* SrTi4O9 (Pmmn), Sr migration by the vacancy mechanism, charge: 2, path: the easiest: ML-HSE06 on a learned potential's paths barrier height for migration 1.52 eV